# Output of a DFT surrogate for possibly hypothetical materials

| Compound | Symmetry | Theory | Result |
|---|---|---|---|
| Mg2TaN3 | Cmc21 | ML-DFT-HSE06 | electronic dielectric constant 4.7 |
| Sr3Sc2P4 | C2/c, no. 15 | ML-DFT-HSE06 | electronic dielectric constant 6.9 |
| PbAgCrS3 | Cmcm | ML-DFT-HSE06 | electronic dielectric constant 10 |
| InPaGe2O8 | I-4m2, no. 119 | ML-DFT-HSE06 | electronic dielectric constant 4.0 |
| AlAsS4 | I-4, no. 82 | ML-r2SCAN and r2SCAN+rVV10 | electronic dielectric constant 5.1 |
| Li8TiAs4 | Fd-3m, no. 227 | ML-DFT-HSE06 | electronic dielectric constant 7.1 |
| AgCu2PS4 | I-42m, no. 121 | ML-r2SCAN and r2SCAN+rVV10 | electronic dielectric constant 7.9 |
| Al2Mo2O7 | C2/c, no. 15 | ML-DFT-HSE06 | electronic dielectric constant 4.6 |
| AgAlSeS | Pna2_1, no. 33 | ML-DFT-r2SCAN | r2SCAN high-frequency relative permittivity 5.6 |
| Lu2MgTe4 | Fd-3m, no. 227 | ML-DFT-r2SCAN | r2SCAN high-frequency relative permittivity 7.0 |
| Na2MgAlH12Rh2 | P-1, no. 2 | ML-DFT-r2SCAN | r2SCAN high-frequency relative permittivity 4.5 |
| MgCa2Te3 | Cc, no. 9 | ML-r2SCAN and r2SCAN+rVV10 | electronic dielectric constant 4.7 |
| InGa2SiTe3Se3 | C2/m, no. 12 | ML-r2SCAN and r2SCAN+rVV10 | electronic dielectric constant 7.8 |
| Rb2KScCl6 | Fm-3m | ML-DFT-HSE06 | electronic dielectric constant 2.5 |
| Ca2SiSe4 | I4/m, no. 87 | ML-DFT-HSE06 | electronic dielectric constant 5.2 |
| Ag2CuP2O7 | C2/c, no. 15 | ML-r2SCAN and HSE06 | electronic dielectric constant 3.1 |